Machine-learning estimates (not calculations):

crystal, symmetry, theory, estimated band gap Eg [eV]
cubic GaGe4Sb4Si24Ti, "F-43m, no. 216", ML-HSE06, 0.1